Surrogate-model predictions

## cubic copper(I) iodide (110) with a tetragonal AgLaOS(001) overlayer
ML-predicted r²SCAN+rVV10 results
ideal work of separation: 0.78 J/m2

## perovskite Ti3AlC(100) with a hexagonal ruthenium(10-10) overlayer
ML-predicted r²SCAN+rVV10 results
ideal work of separation: 4.99 J/m2

## Fm-3m Rh2P(100) on C2/m Pt3Si(10-1)
ML-predicted r²SCAN+rVV10 results
ideal work of separation: 3.92 J/m2

## P-31m Ta2N(0001) on P-3m1 CaZn2As2(0001)
ML-predicted r²SCAN+rVV10 results
remark: this method failed a lab check: work of separation
ideal work of separation: 2.59 J/m2

## Pnnm CuSe2(010) on P-3m1 Ho2O2Se(01-11)
ML-predicted r²SCAN+rVV10 results
remark: this method failed a lab check: work of separation
ideal work of separation: 0.46 J/m2

## monoclinic hafnium triselenide (001) with an orthorhombic tin sesquisulfide (101) overlayer
ML-predicted r²SCAN+rVV10 results
ideal work of separation: 0.2 J/m2

## orthorhombic zinc orthostannate (001) [spinel (100)] with a tetragonal cadmium silicon arsenide (101) overlayer
ML-predicted r²SCAN+rVV10 results
ideal work of separation: 0.85 J/m2

## perovskite gadolinium orthogallate (001) with a cubic HoTl(100) overlayer
ML-predicted r²SCAN+rVV10 results
remark: this method failed a lab check: work of separation
ideal work of separation: 2.59 J/m2

## scheelite-type CaZnF4(001) with a trigonal neodymium oxyselenide (0001) overlayer
ML-predicted r²SCAN+rVV10 results
ideal work of separation: 1.17 J/m2

## trigonal discandium carbide (0001) with a hexagonal nickel antimonide (10-10) overlayer
ML-predicted r²SCAN+rVV10 results
ideal work of separation: 2.38 J/m2

## niobium(110)/Si-terminated trivanadium silicide (111) (A15 type)
ML-predicted r²SCAN+rVV10 results
remark: this method has passed no lab check, and failed one on pairs that react
ideal work of separation: 4.38 J/m2

## cubic lithium bromide (100) with a fluorite-type mercuric fluoride (100) overlayer
ML-predicted r²SCAN+rVV10 results
ideal work of separation: 1.03 J/m2

## monoclinic Sb2AsS2(20-1) with a cubic LaMg(110) overlayer
ML-predicted r²SCAN+rVV10 results
remark: this method failed a lab check: work of separation
ideal work of separation: 1.57 J/m2

## hcp osmium(10-10) with a hexagonal iron monostannide (0001) overlayer
ML-predicted r²SCAN+rVV10 results
ideal work of separation: 5.04 J/m2

## tetragonal TaMoN(001) with a hexagonal ruthenium(0001) overlayer
ML-predicted r²SCAN+rVV10 results
ideal work of separation: 2.74 J/m2

## ruthenium aluminide (110)/silica(101) (α-cristobalite structure)
ML-predicted r²SCAN+rVV10 results
remark: this method failed a lab check: a work of adhesion's change between two substrates
ideal work of separation: 0.38 J/m2

## P63/mmc ZrNi3(10-10) on I-42d CuInS2(101)
ML-predicted r²SCAN+rVV10 results
remark: this method failed a lab check: work of separation
ideal work of separation: 2.42 J/m2

## hexagonal InGaO3(0001) with a hexagonal titanium monoselenide (10-10) overlayer
ML-predicted r²SCAN+rVV10 results
remark: this method failed a lab check: work of separation
ideal work of separation: 1.32 J/m2

## P63/mmc CuS(0001) on I4/mmm Ca4As2O(001)
ML-predicted r²SCAN+rVV10 results
remark: this method failed a lab check: work of separation
ideal work of separation: 1.19 J/m2

## Ca(001) on Sc-ended ScB2(11−21) (aluminium diboride structure)
ML-predicted r²SCAN+rVV10 results
remark: this method has passed no lab check, and failed one on pairs that react
ideal work of separation: 1.33 J/m2

## chalcopyrite copper indium telluride (110) with a monoclinic strontium dialuminate (001) overlayer
ML-predicted r²SCAN+rVV10 results
ideal work of separation: 0.55 J/m2

## tetragonal zinc tin phosphide (110) with a cubic aluminum phosphide (110) overlayer
ML-predicted r²SCAN+rVV10 results
ideal work of separation: 2.07 J/m2

## rhombohedral Ba3Nb2O8(0001) with a cubic Co2MnSi(111) overlayer
ML-predicted r²SCAN+rVV10 results
remark: this method failed a lab check: work of separation
ideal work of separation: 0.59 J/m2

## cubic beryllium selenide (110) with a CdSb-type zinc monoarsenide (100) overlayer
ML-predicted r²SCAN+rVV10 results
ideal work of separation: 0.4 J/m2

## tetragonal Ca2ZnN2(001) with a tetragonal zirconia(100) overlayer
ML-predicted r²SCAN+rVV10 results
ideal work of separation: 1.95 J/m2

## defect chalcopyrite zinc aluminum telluride (100) with a δ-NbN(100) overlayer
ML-predicted r²SCAN+rVV10 results
remark: this method failed a lab check: work of separation
ideal work of separation: 0.6 J/m2

## Fm-3m PrN(100) on Pm-3m PbTiO3(100)
ML-predicted r²SCAN+rVV10 results
ideal work of separation: 1.45 J/m2

## I4/m Hf5Te4(110) on P63/mmc LiO(10-12)
ML-predicted r²SCAN+rVV10 results
remark: this method failed a lab check: work of separation
ideal work of separation: 3.13 J/m2

## chalcopyrite magnesium germanium phosphide (100) with a hexagonal titanium(0001) overlayer
ML-predicted r²SCAN+rVV10 results
remark: this method failed a lab check: work of separation
ideal work of separation: 3.37 J/m2

## tantalum nitride (10-11) [P-62m] with a cubic ZrMo2(100) overlayer
ML-predicted r²SCAN+rVV10 results
ideal work of separation: 4.25 J/m2

## α-Pa(110) with a tetragonal Sr2Nb5O9(001) overlayer
ML-predicted r²SCAN+rVV10 results
ideal work of separation: 2.62 J/m2

## WC-type molybdenum phosphide (10-11) with a tetragonal Ta3B2(110) overlayer
ML-predicted r²SCAN+rVV10 results
ideal work of separation: 5.13 J/m2